* orthorhombic Ba2 F1 O3 V1 (Pmmn): ML-r2SCAN shifted to the HSE06 gap refractive index at 589 nm 2.0
* tetragonal Ca5 Ge4 Zn1 (P4/mmm): ML-r2SCAN interband ε2 (5 eV) 6.3